Output of a DFT surrogate for real and hypothetical materials (not calculations)

Compound & Symmetry & Method & Result \\
\hline
MnSiTe$_{3}$ & I4$_{1}$/a & ML-r²SCAN+U & valence-band hole effective mass 1.58 m₀ \\
SnCl2 & P2 & ML-r²SCAN+rVV10 & valence-band hole effective mass 1.28 m₀ \\
InSe$_{2}$S$_{12}$ & P1 & ML-r²SCAN+rVV10 & valence-band hole effective mass 4.6 m₀ \\
Cs2RhYSe4 & P-3m1 & ML-r²SCAN+rVV10 & valence-band hole effective mass 1.57 m₀ \\
As4Se5 & P21/m & ML-r²SCAN+rVV10 & valence-band hole effective mass 1.05 m₀ \\
AgLu$_{3}$As$_{2}$Se$_{2}$ & P-4m2 & ML-HSE06 with spin-orbit coupling where it matters, averaged at 300 K, over all directions & average hole effective mass (HSE06) 0.36 m₀ \\
La$_{3}$(BO$_{3}$)Se$_{3}$ & P-1 & ML-r2SCAN & valence-band hole effective mass 0.93 m₀ \\
K2Sb4S7 & C2/c & ML-HSE06 with spin-orbit coupling where it matters, averaged at 300 K, over all directions & average hole effective mass (HSE06) 1.36 m₀ \\
CsZr$_{2}$SnN$_{2}$F$_{7}$ & R3 & ML-r2SCAN & valence-band hole effective mass 5.5 m₀ \\
AgThTe$_{2}$Br & P-42$_{1}$m & ML-r²SCAN+rVV10 & valence-band hole effective mass 0.73 m₀ \\
Rb$_{2}$HfIBr$_{5}$ & I4mm & ML-r²SCAN+rVV10 & valence-band hole effective mass 1.21 m₀ \\
C$_{6}$H$_{7}$SrI$_{2}$ClO & P-1 & ML-r²SCAN+rVV10 & valence-band hole effective mass 3.7 m₀ \\